| Crystal | Space group | Method | Highest LO frequency of the IR-active modes [cm-1] |
|---|---|---|---|
| colquiriite-type NiCaLiF₆ | - | ML-r²SCAN+U and PBEsol+U | 584 |
| WSrTeO₆ | P3̄1c | ML-r²SCAN and HSE06 | 757 |
| VZnBiO₅ | Pm | ML-r2SCAN meta-GGA | 956 |
| Zn₂SrBaF₈ | I4̄ | ML-r2SCAN meta-GGA | 503 |
| FrK14Pu7Fe2Cl49 | P-3m1 | ML-r²SCAN+rVV10 and HSE06 | 321 |
| Ba₅P₄O₁₅ | P3̄m1 | ML-r2SCAN meta-GGA | 1199 |
| GdNaSe₂ | R3̄m | ML-r²SCAN and r²SCAN+rVV10 | 220 |
| Sc₂Te₃ | P2₁/m | ML-r²SCAN and r²SCAN+rVV10 | 277 |
| C₄H₈Re₂GeO₂ | C2/c | ML-r²SCAN+rVV10 and r²SCAN | 3075 |
| Ba2N7I | P21/m | ML-r²SCAN+rVV10 and r²SCAN | 2142 |
| Pb₃Ca₃TeO₁₄P₂ | P321 | ML-r2SCAN meta-GGA | 1110 |
| Al₂GdO₄I | P4/mmm | ML-r2SCAN meta-GGA | 821 |
| Mn₁₃Tb₃K₁₁H₆O₄₂ | P6₃/mmc | ML-r²SCAN+U and PBEsol+U | 3210 |
| Ca2BN2Br | Ima2 | ML-PBEsol+U | 1835 |
| Ta₃GdO₉ | P2₁/m | ML-r²SCAN and PBEsol+U | 907 |
| AgPSe₃ | C2/m | ML-r²SCAN and r²SCAN+rVV10 | 469 |